Estimates, from a fitted model

Columns: ML-estimated fundamental band gap [electron volts]; ML-estimated Young's modulus [gigapascals]
Bi3K2SbS7 | 1.25, 40
NbCs3S4 | 3.29, 18
Zn2PCl | 2.66, 58
Cd8B4.7Sn0.3O15F | 3.33, 90
Cu2CdGeS0.5Se3.5 | 1.38, 63
GdCoO3 | 1.27, 240
Ni2KBCl2O3 | 3.67, 48
Fe2S3 | 0.82, 100
Na0.9K0.1InTe2 | 1.62, 30
Cu2ZnSn0.25Si0.75S4 | 2.44, 90
Sn0.1Ti0.9CdO3 | 3.56, 180
ZrCa6O8 | 5.62, 180
ordered Cs0.5Li0.5Cl | 8.18, 24
Na0.94Rb0.06FeSi | 0.48, 72
LiSiGe6 | 0.88, 100
PBr0.1Cl2.9 | 4.57, 11
Zn2WSeO7 | 4.37, 62
BiCdSm2IO5 | 2.72, 80
Ga32Rh6S21 | 1.73, 100
SrPNa3O4 | 5.59, 73
Dy0.5Nd0.5IO | 4.20, 56
BiGa4HoS9 | 2.12, 61
Zr0.77Pt0.23O2 | 2.79, 220
AgScS2 [P3m1] | 2.09, 67